Surrogate-model predictions

hexagonal Pt2B(0001)/L21 Co2FeAl(111) interface / surrogate r2SCAN+rVV10 / work of separation (WoS): 4.18 J m⁻²
tetragonal dizirconium silicide (001)/cubic germanium(100) interface / surrogate r2SCAN+rVV10 (remark: this method failed a lab check: work of separation) / work of separation (WoS): 2.96 J m⁻²